Rough figures, taken from calculations and perturbed at random

{"compound": "C-type yttria", "system": "N_O–N_O", "method": "approximate DFT-HSE06", "binding energy (positive if they attract) (Fermi level at the conduction band's bottom) [eV]": -0.65}
{"compound": "germanium", "system": "As_Ge–Ga_Ge", "method": "approximate DFT-HSE06", "binding energy (positive if they attract) (As_Ge(+1) + Ga_Ge(-1) → As_Ge–Ga_Ge(0)) [eV]": 0.77}